Estimates, from a fitted model

Each compound, then its ML-estimated formation enthalpy [eV/atom]
K10Ti3Si4O19: -2.81
Li13.136Ho3.284Si4: -0.37
aluminium dichloride: -1.55
Br6PrSb: -1.40
CdF4H2MgO: -2.41
Sm4Pt3O9: -2.59
NaAs2PtF15: -2.08
Nb5In4: -0.12